* Ag3InGa2Se6 (I-4, No. 82), bromine at the selenium position (Br_Se): an ML model of the study of a defect (r2SCAN+rVV10, against HSE06's band edges) (remark: further charges may be stable) defect formation energy at mid-gap under the most favorable growth conditions 0.64 eV
* bismuth oxide (Bi2O3) (P-421c, No. 114), magnesium interstitial (Mg_i), in the growth environment that most promotes this defect: ML-r2SCAN with HSE06 band edges (remark: further charges may be stable) formation energy for EF in the middle of the band gap 0.42 eV
* SrLa2Te4 (P-3c1, No. 165), hydrogen interstitial (H_i), in the growth environment that most promotes this defect: ML-r2SCAN with HSE06 band edges (remark: further charges may be stable) formation energy for EF in the middle of the band gap 1.60 eV
* beta-tin tetraborate, hydrogen interstitial (H_i), in the growth environment that most promotes this defect: ML-r2SCAN with HSE06 band edges (remark: further charges may be stable) formation energy for EF in the middle of the band gap 2.00 eV
* CaSc2Se4 (Pnma, No. 62), missing calcium atom (V_Ca), in the growth environment that most promotes this defect: ML-r2SCAN with HSE06 band edges (remark: further charges may be stable) formation energy for EF in the middle of the band gap 0.16 eV
* Sr9Cu2Zn4O14 (C2/m, No. 12), lithium at the zinc position (Li_Zn), in the growth environment that most promotes this defect: ML-r2SCAN with HSE06 band edges (remark: further charges may be stable) formation energy for EF in the middle of the band gap 0.28 eV
* InGaAs2 (P-4m2), Mg on As's site: an ML model of the study of a defect (r2SCAN, against HSE06's band edges) (remark: further charges may be stable) defect formation energy at mid-gap under the most favorable growth conditions 2.06 eV
* ordered Ti0.3Hf0.7O2 (Cmmm, No. 65), missing hafnium atom (V_Hf), in the growth environment that most promotes this defect: ML-r2SCAN with HSE06 band edges (remark: further charges may be stable) formation energy for EF in the middle of the band gap 3.62 eV